La2WO6 [I41/acd], at 300 K by ML-DFT (r2SCAN) -> off-diagonal contribution to lattice thermal conductivity in percent 13.7
Fr₃Tb₂Br₉ [R3̄c] by ML-r²SCAN+rVV10 -> elastic modulus c11 27 GPa